formula	space group	theory	unscreened plasma frequency [eV]
strontium calcium molybdenum nitride Sr21Ca3Mo8N8	#187	ML-r2SCAN+rVV10	1.67
HfZrZn2FeCoMo2	P4mm	ML-DFT (r2SCAN)	2.97
Ca6GeAs3P2	C2/m	ML-DFT (r2SCAN)	1.73
thallium radium oxide TlRaO3	#140	ML-DFT (r2SCAN)	3.07
HfNb2MoS2	P4mm	ML-DFT (r2SCAN)	3.80
Ni4Zn3Ga	Pmma	ML-DFT (r2SCAN)	5.43
calcium niobium rhodium oxide Ca3Nb3Rh7O7	#12	ML-r2SCAN+rVV10	3.25
Hf2Sc7Al3Sb4Pd4Au	#129	ML-DFT (r2SCAN)	2.42
La-Pd-Au-In compound La2PdAu3In4	#115	ML-DFT (r2SCAN)	4.44
Ca-Pd-Ga compound Ca5Pd6Ga6	#229	ML-DFT (r2SCAN)	3.53
calcium nickel silicide CaNiSi2	#71	ML-DFT (r2SCAN)	4.13
Ti7Ge4W2C5	#12	ML-DFT (r2SCAN)	3.41